Surrogate-model predictions

crystal & space group & case & theory & remark & result \\
\hline
monoclinic zirconium dioxide & P2$_{1}$/c, No. 14 & Zr-site Mg complexed with Zr-site Ca & ML-DFT-HSE06 & - & E$_{bind}$ (positive = bound) for neutral pair from neutral constituents 0.97 eV \\
Sc2O3 & Ia-3 & Sb migration by the interstitial mechanism, bixbyite, charge +1 & ML-predicted DFT-HSE06 & - & migration barrier 1.35 eV \\
ceria (cerium dioxide) & - & Ce-site Si complexed with Ce-site Hf & ML-DFT-HSE06 & - & E$_{bind}$ (positive = bound) for (Hf$_\text{Ce}$–Si$_\text{Ce}$)$^{2+}$ from Hf$_\text{Ce}^{+}$ + Si$_\text{Ce}^{+}$ 0.36 eV \\
α-Al2O3 & R-3c & Ga on O's site next to Sn on Al's site & ML-estimated DFT-HSE06 & - & E$_{bind}$ (positive = bound) for (Ga$_\text{O}$–Sn$_\text{Al}$)$^{4+}$ from Ga$_\text{O}^{3+}$ + Sn$_\text{Al}^{+}$ -0.69 eV \\
4H-silicon carbide & - & vanadium at an interstitial site complexed with Si-site Sc & surrogate DFT-HSE06 & - & E$_{bind}$ (positive = bound) for p-type limit, E$_{F}$ = E$_{v}$ 1.59 eV \\
wurtzite GaN & P63mc & S on N's site next to interstitial O & estimated DFT-HSE06 & shallow levels aren't counted & (+/−) charge transition level above the VBM 2 eV \\
CaF$_{2}$ (calcium fluoride) & Fm$\bar{3}$m, No. 225 & diffusion of interstitial Be, fluorite-type, +2 charge state & ML-estimated DFT-r2SCAN & - & migration barrier 0.95 eV \\
HfZrO4 & Pc & N on O's site next to S on O's site, an ordered alloy & ML-DFT-HSE06 & shallow levels aren't counted & (+/−) charge transition level above the VBM 2.87 eV \\
CdTe (cadmium telluride) & - & Na at an interstitial site complexed with Cd-site Hf & surrogate DFT-HSE06 & - & E$_{bind}$ (positive = bound) for (Hf$_\text{Cd}$–Na$_\text{i}$)$^{3+}$ from Hf$_\text{Cd}^{2+}$ + Na$_\text{i}^{+}$ -0.61 eV \\
wurtzite BeO & P63mc & Cu on Be's site next to Se on O's site & ML-estimated DFT-HSE06 & - & E$_{bind}$ (positive = bound) for (Cu$_\text{Be}$–Se$_\text{O}$)$^{0}$ from Cu$_\text{Be}^{0}$ + Se$_\text{O}^{0}$ 1.13 eV \\
Y3Al5O12 & Ia-3d & Br migration by the interstitial mechanism, garnet, charge +1 & ML-DFT-r2SCAN & - & migration barrier 1.08 eV \\
AlN (aluminum nitride) & - & diffusion of interstitial O, +2 charge state & ML-predicted DFT-HSE06 & - & migration barrier 2.45 eV \\
Ir & Fm-3m & Sc migration by the vacancy mechanism, fcc, on Ir's site, paired with a vacancy of Ir & estimated DFT-r2SCAN & - & migration barrier 2.47 eV \\
MgO (magnesium oxide) & - & Mn at an interstitial site complexed with O-site Cl & ML-predicted DFT-HSE06 & - & E$_{bind}$ (positive = bound) for (Cl$_\text{O}$–Mn$_\text{i}$)$^{+}$ from Cl$_\text{O}^{+}$ + Mn$_\text{i}^{0}$ 0.11 eV \\
TiN (titanium nitride) & - & vacancy-assisted diffusion of substitutional Pd on N sites & estimated DFT-r2SCAN & - & migration barrier 4.13 eV \\
beta-Ga2O3 & C2/m & interstitial F next to interstitial Ga & ML-predicted DFT-HSE06 & - & E$_{bind}$ (positive = bound) for Fermi level at the host's own trapped hole's level 0.26 eV \\